## Ga2Se3(010) (Cc) with a BiTaO4(010) (Pnna) overlayer
ML-r²SCAN+rVV10 with HSE06 band edges results
hole barrier from BiTaO4 into Ga2Se3: -1.83 eV

## I-42m Cu2CdSiTe4(001) on F-43m InP(100)
ML-r²SCAN+rVV10 with HSE06 band edges results
hole barrier from Cu2CdSiTe4 into InP: -0.13 eV